# Predictions of a model fitted to DFT for known or invented materials (not calculations)

crystal & symmetry & case & functional & remark & result \\
\hline
CoTe2 (2L) & - & - & ML-r2SCAN+rVV10 & this method failed a lab check & work of separation 0.786 J/m² \\
Li-Mg-In compound Li6MgIn2 & R-3m, No. 166 & (10-10) slab & ML-r2SCAN & - & work function 3.21 eV \\
CaLa in contact with amorphous hafnium oxide & - & - & ML-r2SCAN & a learned potential made the glass & unrelaxed work of separation 2.99 J/m² \\
iron platinum scandium oxide (FePt2ScO6) & Cccm, No. 66 & - & ML-r2SCAN+U and HSE06 & - & static permittivity 17.5 \\
vanadium rhenium germanide (VRe4Ge4) & Cm, No. 8 & (33-2) slab & ML-r2SCAN & - & surface energy 1.53 J/m² \\
Au-Sn-Bi compound Au4Sn3Bi & Cmmm, No. 65 & - & ML-PBEsol with spin–orbit coupling & - & resistivity at 300 K 14.3 μΩ cm \\
AgYOS & P4/nmm & - & ML-r2SCAN & - & hole mass 0.87 m_e \\
sodium palladium fluoride (NaPdF5) & C2/c, No. 15 & - & ML-r2SCAN & - & mean electron mass 2.06 electron masses \\
a-Nb14.2Ti10.8Ta5.1O69.9 & - & - & ML-r2SCAN+rVV10 & a learned potential made the glass & formation energy -3.02 eV/atom \\
amorphous Ga53Ta30W17 oxide & - & - & ML-r2SCAN+rVV10 & a learned potential made the glass & formation energy -2.37 eV/atom \\
3C-SiC–amorphous samarium tantalate interface & - & - & ML-r2SCAN with hybrid band edges & a learned potential made the glass; this method failed a lab check; 4f levels left out & electron barrier 2.18 eV \\
lanthanum zinc silicide (La5Zn2Si) & I4/mcm, No. 140 & (101) slab & ML-r2SCAN & - & surface energy 0.88 J/m² \\
tin palladium sulfide (Sn2Pd2S5) & P-1, No. 2 & (001) slab & ML-r2SCAN & - & surface energy 0.12 J/m² \\
a-Sn16.2In12.5Al8.1O63.2 & - & - & ML-r2SCAN+rVV10 & a learned potential made the glass & density 6.12 g/cm³ \\
cesium silver tin fluoride (CsAgSnF6) & P312, No. 149 & (0001) slab, from the bulk band edges & ML-HSE06 & - & ionization potential 6.67 eV \\
Zn0.8125Cd0.1875S0.0625Se0.9375/AlP0.25As0.75 heterojunction grown on InP(001) & - & - & ML-HSE06 with spin–orbit coupling & this method failed a lab check & hole barrier from the first layer into the second -0.42 eV \\
a-Nb29Lu3.6O46.5N20.9 & - & - & ML-r2SCAN+rVV10 & a learned potential made the glass & Young's modulus 113 GPa \\
crystalline La3Al in contact with amorphous zirconia & - & - & ML-r2SCAN & a learned potential made the glass & unrelaxed work of separation 3.87 J/m² \\
a-Ga21Sn11.7Zn6.2O61.1 & - & - & ML-r2SCAN+rVV10 & a learned potential made the glass & density 5.82 g/cm³ \\
amorphous Ta2O5 on InSb & - & - & ML-r2SCAN with hybrid band edges & a learned potential made the glass; this method failed a lab check & electron barrier 2.33 eV \\
Ba3Sc2Si2F20(100) slab & P2_13, No. 198 & from the bulk band edges & ML-r2SCAN & - & ionization potential 9.10 eV \\
amorphous Al48Si34La18 oxynitride with 18% N & - & - & ML-HSE06 & a learned potential made the glass & estimated gap with tail states 4.47 eV \\
Ca-Cu-Ru compound Ca3CuRu3 & C2/m, No. 12 & - & ML-r2SCAN & - & energy of formation -0.02 eV per atom \\
C15H23AlSi & P-1, No. 2 & - & ML-r2SCAN+rVV10 & - & mean electron mass 4.4 electron masses \\